According to ML-r²SCAN+rVV10 with HSE06 band edges, a film of K₂SO₄(001) on TiO₂(100) [P4₂/mnm] has a valence band lineup (K₂SO₄ measured from TiO₂) of 0.3 eV.

At the ML-r²SCAN+rVV10 with HSE06 band edges level, a film of YBO₃(100) on CuPN₂(100), lattice match 3 shows a valence band lineup (YBO₃ measured from CuPN₂) of -2.2 eV.

According to ML-r²SCAN+rVV10 with HSE06 band edges, a film of K₂PdCl₄(100) on t-ZrO₂(001), lattice match 2 has a valence band lineup (K₂PdCl₄ measured from ZrO₂) of 2.7 eV.

At the ML-r²SCAN+rVV10 with HSE06 band edges level, a film of cubic GeTe(100) on Ag₃PS₄(100) shows a valence band lineup (GeTe measured from Ag₃PS₄) of 1.5 eV.

According to ML-r²SCAN+rVV10 with HSE06 band edges, a film of ZnO(0001)A on ZnSe(111)A has a valence band lineup (ZnO measured from ZnSe) of -1.2 eV.

At the ML-r²SCAN+rVV10 with HSE06 band edges level, P213 ZrOS(110) on Pnma CaZrO3(100) shows a valence band lineup (ZrOS measured from CaZrO₃) of 1.7 eV.

According to ML-r²SCAN+rVV10 with HSE06 band edges, a film of SrS(100) on Si₂CN₄(100) has a valence band lineup (SrS measured from Si₂CN₄) of 0.7 eV.

According to ML-r²SCAN+rVV10 with HSE06 band edges, a film of NdOBr(001) on Sr₂NBr(101̄4) (remark: 4f levels left out) has a valence band lineup (NdOBr measured from Sr₂NBr) of -3.9 eV.